Surrogate-model predictions

Compound	Theory	Remark	Ideal work of separation [J m⁻²]
cubic GaP(111)B/rhombohedral RbLaO2(0001) stack	ML-predicted r2SCAN+rVV10	-	0.63
cubic FeNi3(100)/trigonal BaMg2Bi2(0001) stack	ML-predicted r2SCAN+rVV10	this method failed a lab check: work of separation	1.84
R-3m KTbS2(10-14) on Fm-3m LiF(100)	ML-predicted r2SCAN+rVV10	-	0.31
monoclinic ZrSe3(001)/rhombohedral KPrO2(10-14) stack	ML-predicted r2SCAN+rVV10	-	0.58
tetragonal CuInS2(110)/cubic Li2S(110) stack	ML-predicted r2SCAN+rVV10	-	1.16
TaN(11−20) (ε-TaN type) with a Pd(001) overlayer	ML-predicted r2SCAN+rVV10	this method has passed no lab check, and failed one on pairs that react	2.45
tetragonal RuO2(100)/cubic SnF3(110) stack	ML-predicted r2SCAN+rVV10	this method failed a lab check: work of separation	1.22
monoclinic Ta6S(001)/orthorhombic ZrGe(010) stack	ML-predicted r2SCAN+rVV10	-	4.08